Ta5Mn (space group C2/m) by ML-r2SCAN, quasi-harmonic to first order → mean linear thermal expansion coefficient at 300 K from r2SCAN 6.2 ×10⁻⁶ K⁻¹
YSrKCl6 (space group P-31c, no. 163) by ML-r2SCAN+rVV10, quasi-harmonic to first order → mean linear thermal expansion coefficient at 300 K from r2SCAN 23.4 ×10⁻⁶ K⁻¹
Zn2Mg2Lu2Ge3O13 (space group P21, no. 4) by ML-r2SCAN, quasi-harmonic to first order → mean linear thermal expansion coefficient at 300 K from r2SCAN 5.3 ×10⁻⁶ K⁻¹
InSr2SbO6 (space group P21/c, no. 14) by ML-r2SCAN, quasi-harmonic to first order → mean linear thermal expansion coefficient at 300 K from r2SCAN 8.4 ×10⁻⁶ K⁻¹
Bi3TiZn3MgP3O18 (space group P-6c2, no. 188) by ML-r2SCAN, quasi-harmonic to first order → mean linear thermal expansion coefficient at 300 K from r2SCAN 5.7 ×10⁻⁶ K⁻¹
Hg9As4O16 (space group R3c, no. 161) by ML-r2SCAN, quasi-harmonic to first order → mean linear thermal expansion coefficient at 300 K from r2SCAN 11.0 ×10⁻⁶ K⁻¹
Si5As6O25 (space group P1, no. 1) by ML-r2SCAN, quasi-harmonic to first order → mean linear thermal expansion coefficient at 300 K from r2SCAN 3.7 ×10⁻⁶ K⁻¹
Ga2Pd3Sc (space group P-3m1, no. 164) by ML-r²SCAN → direction-averaged coefficient of linear thermal expansion (CLTE) at 300 K 16.6 ×10⁻⁶ K⁻¹
TiC (space group F-43m, no. 216) by ML-r²SCAN → direction-averaged coefficient of linear thermal expansion (CLTE) at 300 K 2.5 ×10⁻⁶ K⁻¹
Fe3TmSi2 (space group Pmmn, no. 59) by ML-r2SCAN, quasi-harmonic to first order → mean linear thermal expansion coefficient at 300 K from r2SCAN 9.4 ×10⁻⁶ K⁻¹
Al3ZnP2Se2 (space group P-4m2, no. 115) by ML-r²SCAN → direction-averaged coefficient of linear thermal expansion (CLTE) at 300 K 6.1 ×10⁻⁶ K⁻¹
Ti2HfN3 (space group P-3m1, no. 164) by ML-r²SCAN → direction-averaged coefficient of linear thermal expansion (CLTE) at 300 K 7.4 ×10⁻⁶ K⁻¹
Sc7Sr6O16 (space group I-43d, no. 220) by ML-r²SCAN → direction-averaged coefficient of linear thermal expansion (CLTE) at 300 K 10.1 ×10⁻⁶ K⁻¹
SrBiO3 (space group P21/c) by ML-r2SCAN, quasi-harmonic to first order → mean linear thermal expansion coefficient at 300 K from r2SCAN 11.1 ×10⁻⁶ K⁻¹
Sn3La2O9 (space group P63/m, no. 176) by ML-r²SCAN → direction-averaged coefficient of linear thermal expansion (CLTE) at 300 K 3.5 ×10⁻⁶ K⁻¹
Y3GaN (space group Pm-3m) by ML-r2SCAN, quasi-harmonic to first order → mean linear thermal expansion coefficient at 300 K from r2SCAN 8.7 ×10⁻⁶ K⁻¹
IrNi2Zr5 (space group I4/mcm, no. 140) by ML-r²SCAN → direction-averaged coefficient of linear thermal expansion (CLTE) at 300 K 9.2 ×10⁻⁶ K⁻¹
FeMn3P4 (space group Pm, no. 6) by ML-r2SCAN, quasi-harmonic to first order → mean linear thermal expansion coefficient at 300 K from r2SCAN 11.3 ×10⁻⁶ K⁻¹
In5Gd2Te6Se3 (space group I4/mmm, no. 139) by ML-r2SCAN+rVV10, quasi-harmonic to first order → mean linear thermal expansion coefficient at 300 K from r2SCAN 13.5 ×10⁻⁶ K⁻¹
DyP (space group Fm-3m, no. 225) by ML-r2SCAN, quasi-harmonic to first order → mean linear thermal expansion coefficient at 300 K from r2SCAN 8.9 ×10⁻⁶ K⁻¹
BaNb3 (space group I4/mmm, no. 139) by ML-r2SCAN, quasi-harmonic to first order → mean linear thermal expansion coefficient at 300 K from r2SCAN 10.8 ×10⁻⁶ K⁻¹
Sr3Mg2Cd3In (space group P3m1) by ML-r2SCAN, quasi-harmonic to first order → mean linear thermal expansion coefficient at 300 K from r2SCAN 20.1 ×10⁻⁶ K⁻¹
ScSe (space group P63/mmc, no. 194) by ML-r2SCAN, quasi-harmonic to first order → mean linear thermal expansion coefficient at 300 K from r2SCAN 12.7 ×10⁻⁶ K⁻¹
Zn3Si2GeAs2S5 (space group P-4m2) by ML-r2SCAN+rVV10, quasi-harmonic to first order → mean linear thermal expansion coefficient at 300 K from r2SCAN 6.9 ×10⁻⁶ K⁻¹